Estimates for ideal, clean interfaces

At the ML-estimated r²SCAN+rVV10 level, ZrSi(001) on Ba3SnO(100) shows a work of separation of 1.3 J/m².
According to ML-estimated r²SCAN+rVV10, Ta4N5(100) on CoPt(100) has a work of separation of 3 J/m².
According to ML-estimated r²SCAN+rVV10, Pm-3m NbO(100) on Fm-3m ThSe(100) has a work of separation of 2.1 J/m².
According to ML-estimated r²SCAN+rVV10, Co2B(101) on Mo3B2(100) has a work of separation of 4.6 J/m².
At the ML-estimated r²SCAN+rVV10 level, TaNi2(112) on TiN(100) shows a work of separation of 2.6 J/m².
At the ML-estimated r²SCAN+rVV10 level, Fm-3m TiC(100) on P42/mnm ZnF2(100) (remark: this method failed a lab check: work of separation) shows a work of separation of 1.4 J/m².
According to ML-estimated r²SCAN+rVV10, HfGe2(010) on Sb2Te3(0001) (remark: this method failed a lab check: work of separation) has a work of separation of 1.1 J/m².
According to ML-estimated r²SCAN+rVV10, SrNbO3(010) on In4Se3(010) (remark: this method failed a lab check: work of separation) has a work of separation of 0.7 J/m².
At the ML-estimated r²SCAN+rVV10 level, Au(100) on Rb2SnCl6(100) (remark: this method failed a lab check: work of separation) shows a work of separation of 0.3 J/m².
According to ML-estimated r²SCAN+rVV10, P6/mmm LaZn5(0001) on P-3m1 PtTe2(0001) has a work of separation of 1.1 J/m².
At the ML-estimated r²SCAN+rVV10 level, P21/c Pd7Se2(10-1) on Fm-3m SrO(100) (remark: this method failed a lab check: work of separation) shows a work of separation of 1.1 J/m².
According to ML-estimated r²SCAN+rVV10, HoS(100) on MoO3(100) (remark: this method failed a lab check: work of separation) has a work of separation of 1.8 J/m².
According to ML-estimated r²SCAN+rVV10, Fm-3m Rh(110) on Cmcm ZrSi2(001) has a work of separation of 4.7 J/m².
According to ML-estimated r²SCAN+rVV10, InNbO4(110) on CaCl2(110) has a work of separation of 0.5 J/m².
At the ML-estimated r²SCAN+rVV10 level, P4/nmm LiOH(001) on Pca21 HfO2(100) shows a work of separation of 1.1 J/m².
According to ML-estimated r²SCAN+rVV10, Im-3m Ta(110) on Pm-3m Ti3AlN(110) has a work of separation of 4.4 J/m².
At the ML-estimated r²SCAN+rVV10 level, I4/mcm V5Si3(110) on P-31m Ta2N(0001) shows a work of separation of 5.2 J/m².
At the ML-estimated r²SCAN+rVV10 level, MgTiO3(01-12) on NaH(100) shows a work of separation of 0.6 J/m².
According to ML-estimated r²SCAN+rVV10, Pnma Ir2Si(001) on Pnma MoGe2(001) has a work of separation of 3.6 J/m².
At the ML-estimated r²SCAN+rVV10 level, CaHBr(001) on SnO(001) shows a work of separation of 0.3 J/m².
According to ML-estimated r²SCAN+rVV10, YB2(10-11) on K2PtCl4(001) (remark: this method failed a lab check: work of separation) has a work of separation of 2 J/m².
According to ML-estimated r²SCAN+rVV10, P63/mmc MoSe2(0001) on Cm AlGa3N4(010) [wurtzite (11-20)] has a work of separation of 0.4 J/m².
According to ML-estimated r²SCAN+rVV10, Fm-3m ZrN(100) on R-3m NaN3(11-20) (remark: this method failed a lab check: work of separation) has a work of separation of 0.9 J/m².
At the ML-estimated r²SCAN+rVV10 level, R-3 YI3(0001) on Fm-3m ZrO2(111) shows a work of separation of 0.3 J/m².